Predictions of a model fitted to DFT for real and hypothetical materials

Pt2 Rh1 Zn4 (space group No. 139) by ML-r2SCAN => plasma frequency 5.48 eV
Ba44 Bi19 Ni1 P7 (space group No. 38) by ML-r2SCAN+rVV10 => plasma frequency 0.51 eV
BaMgCo4P4 (space group P4/mmm) by ML-r2SCAN => plasma frequency 4.00 eV
TiP6RuAu6 (space group Pmma) by ML-r2SCAN, from the Fermi surface => average unscreened plasma frequency 2.77 eV
Cd2 Eu1 Ga3 Pt9 Ti3 (space group No. 115) by ML-r2SCAN => plasma frequency 2.97 eV
In1 Zr5 (space group No. 189) by ML-r2SCAN => plasma frequency 2.85 eV
Mn3 N10 Ni2 Ti5 (space group No. 139) by ML-r2SCAN => plasma frequency 2.75 eV
Cr4 Pb3 Rh2 Ru3 Si3 (space group No. 12) by ML-r2SCAN => plasma frequency 1.86 eV
Mg14ZnAl (space group Amm2) by ML-r2SCAN => plasma frequency 5.93 eV
Ba6 Ir1 Pd2 (space group No. 58) by ML-r2SCAN => plasma frequency 1.82 eV
As2 Bi2 Ni2 Sb5 (space group No. 123) by ML-r2SCAN => plasma frequency 4.91 eV
Ga5 V6 (space group No. 72) by ML-r2SCAN => plasma frequency 1.51 eV
Gd2V4GaSn3 (space group P-4m2) by ML-r2SCAN => plasma frequency 2.00 eV
Ga1 Ge1 V6 (space group No. 166) by ML-r2SCAN => plasma frequency 2.70 eV
Al4 Co1 Ga3 La6 (space group No. 129) by ML-r2SCAN => plasma frequency 2.09 eV
Fe1 Ru1 Zn2 (space group No. 139) by ML-r2SCAN => plasma frequency 5.16 eV